According to ML-r²SCAN, the dilute limit of Al doping in Ta in Im$\bar{3}$m has a dissolution energy from the elemental solute of -0.4 eV.
At the ML-r²SCAN level, a dilute In solute in Ag in Fm-3m shows a dissolution energy from the elemental solute of -0.3 eV.
According to ML-r²SCAN, the dilute limit of V doping in face-centered cubic Pd has a dissolution energy from the elemental solute of -1.5 eV.
At the ML-r²SCAN level, the dilute limit of Mo doping in Au in Fm$\bar{3}$m shows a dissolution energy from the elemental solute of 1.4 eV.